Calculated results with some random noise added

Formula	Space group	System	Theory	Association energy (positive means attraction) for Sc_{Hf}⁻¹ + Si_{Hf}⁺¹ ⇌ (Sc_{Hf}–Si_{Hf})⁰ [eV]
monoclinic HfO2	P21/c	Sc on Hf's site next to Si on Hf's site	approximate HSE06	0.59